Machine-learning estimates, not calculations

Formula & Functional & Remark & Ideal work of separation (W$_{sep}$) [J/m2] \\
\hline
R-3m PtCoO2(0001) on Pnma GeSe(100) & ML-estimated r²SCAN+rVV10 & this method failed a lab check: work of separation & 3.14 \\